Machine-learning estimates for possibly hypothetical materials (not first-principles results):

ML-HSE06 run on In2Mn2O3S2 in I4/mmm, (111) surface, from the bulk band edges finished: ionization potential = 5.27 eV
ML-r2SCAN+rVV10 run on NaLiSn₂N₂ (110) in Pmn2₁ finished: ionization potential = 3.69 eV
ML-PBEsol run on Sc3Al4O in R-3m finished: resistivity at 300 K = 34.0 μΩ cm
ML-r2SCAN run on AgBe₃AlO₅ in R3m finished: hole mass = 1.94 m_e
ML-r2SCAN run on crystalline RuLa in contact with Al₂O₃, with 7 O/nm² at the interface (remark: a learned potential made the glass; this method failed a lab check) finished: effective work function = 3.28 eV
ML-r2SCAN+rVV10 with HSE06 band edges run on Hf(0001)/BaO(001) stack finished: electron barrier = -0.07 eV
ML-r2SCAN run on CaLa₇Cu₉S₁₆ in Ccc2 finished: static dielectric constant = 17.2
ML-r2SCAN+rVV10 run on Rb2C2 in Pnma finished: bulk modulus = 20.2 GPa
ML-r2SCAN+rVV10 run on Rb₂ZrS₃ (010) in Cmcm finished: ionization potential = 4.13 eV
ML-r2SCAN+rVV10 run on KCa(CO₃)F in P6̄c2 finished: predicted band gap = 5.17 eV
ML-r2SCAN+rVV10 run on BeIrAlSe₂ in Pca2₁ finished: shear modulus = 63 GPa
ML-r2SCAN run on Ag₂AuSn₄ in C2/m finished: shear modulus = 19.5 GPa
ML-r2SCAN+rVV10 run on LaPd₃(111)/CdCl₂(0001) stack (remark: this method failed a lab check) finished: work of separation = 0.56 J/m²
ML-r2SCAN run on Zr₃Ag (211) in Pm3̄m finished: work function = 3.64 eV
ML-r2SCAN run on ThSiO₄ (001) in I4₁/a, from the bulk band edges finished: ionization potential = 7.37 eV
ML-r2SCAN run on Ba₃LaAlGeO₈ in P2₁, temperature: 300 finished: mean lattice thermal conductivity with one isotope of each element at 300 K by the Boltzmann equation in r2SCAN = 1.02 W/(m K)
ML-r2SCAN+rVV10 run on KAg₂AsSe₄ in P4mm finished: predicted band gap = 0.05 eV
an ML model of the study of adsorption in HSE06 (starting from r2SCAN's structures) run on Ti₃Si₉HgAs₂ (112̄0) in R3̄m finished: adsorption energy of O by HSE06 = -1.49 eV
ML-HSE06 run on CsZnP in P6₃/mmc, K(Cs) defect (remark: further charges may be stable) finished: transition level above valence band (0/-1) = 1.38 eV
ML-r2SCAN with HSE06 band edges run on Ge(110) covered by HfRh (remark: this method failed a lab check) finished: electron barrier = 0.53 eV
ML-r2SCAN run on ordered Mg₀.₂₅Cd₀.₇₅Se in I4̄2m, V(Se)⁰ defect, selenium-rich environment finished: formation energy = 3.18 eV
ML-r2SCAN run on CrH₃ (0001) in P3̄c1, from the bulk band edges finished: ionization potential = 6.38 eV
an ML model of the study of a defect (r2SCAN, against HSE06's band edges, with one trapped carrier's self-interaction removed) run on Mg₄Nb₂O₉ in P3̄c1, Nᵢ defect (remark: further charges may be stable) finished: defect's formation energy in mid-gap, under the growth that favours it = 5.66 eV
ML-r2SCAN run on CaAu₄Zn (010) in Cmcm finished: work function = 4.44 eV
ML-r2SCAN+rVV10 run on Ra₃Sn₆S₂Se₇ (101̄1) in P3̄1m finished: surface energy = 0.39 J/m²
ML-r2SCAN+rVV10 run on Zn₂SnO₄(010) [spinel (110)]/V₂O₅(001) stack (remark: this method failed a lab check) finished: work of separation = 0.54 J/m²
ML-r2SCAN run on (Lu,W)Ox-inserted amorphous SiO₂/HfO₂ at a cation dose of 10.9×10¹⁴ cm⁻² (50% Lu, 50% W) (remark: a learned potential made the glass; this method failed a lab check; the HfO2 is largely crystalline) finished: threshold shift = -0.099 V
ML-r2SCAN+rVV10 run on Mn₄Ga₆O₁₃ in I4̄3m finished: predicted band gap = 1.60 eV
ML-r2SCAN run on La₂Pd₅Mn₅ in Pmmm finished: plasma frequency = 2.80 eV
ML-r2SCAN+rVV10 run on Sr₂YInSe₅ in Cmc2₁ finished: shear modulus = 23.9 GPa
ML-r2SCAN run on Ba₂B₂O₅ (211) in P2₁/c, from the bulk band edges finished: ionization potential = 5.02 eV
an ML model of the study of adsorption in HSE06 (starting from r2SCAN's structures) run on Ba4ThCo4Cu in Pm-3m, (211) surface finished: adsorption energy of H by HSE06 = -0.73 eV